Neither calculated nor measured, every value below is a machine-learned model's estimate of what the named method would find. Some random noise has been added.

Density functional theory with surrogate r2SCAN+rVV10 puts the work of adhesion (energy per area to part the interface into relaxed surfaces, leaving the impurity where the energy is lower) for Cd(0001) on CaO(110) (rock salt type) with Zr at 7.1 atoms per nm² trapped beneath the film (remark: this method failed a lab check: a work of adhesion's change between two substrates) at about 2.4 J/m².
As for the Au(001)-on-Ru-ended RuSi(111) (caesium chloride type) interface carrying H at a coverage of 3/4 ML (remark: not checked against measurements), the interfacial work of separation with surrogate r²SCAN comes out at 1.26 J/m².
Estimated binding energy (positive if they attract) (between neutral defects) for the (Cl(Si)–B(Si)) defect complex in Si-I (surrogate HSE): about 1.34 eV.
Applied to the Cr(110)/Ta-ended TaN(101̄2) (tungsten carbide structure) interface after the addition of H impurities at 5.8e14 cm⁻² (remark: this method has passed no lab check, and failed one on pairs that react), surrogate r2SCAN+rVV10 gives the separation energy per unit area (after relaxation, impurity kept on the side that minimizes the energy) as 2.9 J/m².
Within surrogate HSE, the binding energy (positive means attraction) for neutral pair from neutral constituents for an As–Au defect pair (As_Ga–Au_i) in GaSb comes to about 0.7 eV.
Surrogate HSE puts the association energy (neutral defects, isolated defects minus complex) for a pair made of a Sc atom occupying a Sn lattice site and a Nb atom occupying a Sn lattice site (ScSn–NbSn) in cassiterite (SnO<sub>2</sub>) at about 2.42 eV.
The surrogate r2SCAN+rVV10 result for the separation energy per unit area (after relaxation, impurity kept on the side that minimizes the energy) of In(101) on NaF(001) (rock salt type) with S at a dose of 9.6e14 cm^-2 trapped beneath the film (remark: this method failed a lab check: a work of adhesion's change between two substrates) is 0.5 J/m².
The predicted pair binding energy (neutral defects, > 0 is attractive) for a lithium–sodium defect pair (Li<sub>i</sub>–Na<sub>Ga</sub>) in beta-gallium oxide, using surrogate HSE, is 3.8 eV.
This section concerns the Sb_Si substitutional defect at the boundary between Si(001) and a film of Yb (fcc) (remark: an idealized interface), whose energy of segregation (dopant at the optimal interface site minus dopant in the semiconductor) in surrogate r²SCAN is -1.4 eV.
Surrogate HSE predicts the pairing energy (neutral defects, positive if bound) for Zr on Si's site next to interstitial Al in zinc-blende SiGe (F-43m, an ordered alloy) to be about 2.7 eV.
Surrogate r²SCAN | the ZrGe₂/Ge(111) heterointerface hosting the O interstitial (remark: an idealized interface) | solute segregation energy (energy with the dopant at its preferred interface site less that with it in the semiconductor) | -3.46 eV
Evaluating the association energy for neutral pair from neutral constituents (> 0 is attractive) for the Bi_O-Te_O associate in beta-gallium(III) oxide (C2/m) with surrogate HSE gives -0.44 eV.
